| Compound | Symmetry | Case | Theory | Remark | Result |
|---|---|---|---|---|---|
| Ge4O12Si3Sn2 | #123 | - | ML-HSE06 | - | electronic permittivity 3.9 |
| SrBa2S3 | P-3m1 | - | ML-r2SCAN | without LO-TO splitting | highest zone-center phonon 249 cm⁻¹ |
| SnSrTe2 | #123 | - | ML-r²SCAN+rVV10 | - | electron effective mass 0.13 electron masses |
| P3Pb2S9Y | #160 | - | ML-r2SCAN | - | static dielectric constant 17 |
| Zr0.9Hf0.1O2/1L-WS2 interface | - | - | ML-r²SCAN with hybrid band edges | a learned potential made the glass; this method failed a lab check | electron barrier 1.5 eV |
| Al4Pd15Sr9Zn8 | #191 | - | ML-r2SCAN | - | phonon-limited resistivity at 300 K 26 μΩ cm |
| Fe2Mn6Mo3Ru8Ti2 | #42 | ruthenium vacancy diffusion, path: the easiest | ML-r²SCAN on a learned potential's paths | - | migration barrier 2.1 eV |
| amorphous AlBON (25.3 at.% Al, 23.4 at.% B, 7.7 at.% O and 43.6 at.% N) | - | - | ML-r²SCAN+rVV10 | a learned potential made the glass | Young's modulus 196 GPa |